Crystal; Symmetry; Functional; Remark; Result
SrZnMnTe3; Cc; ML-HSE06; -; estimated energy gap 2.43 eV
monolayer SnS on W(111); -; ML-r²SCAN+rVV10 with HSE06 band edges; this method failed a lab check; ΦBn 0.83 eV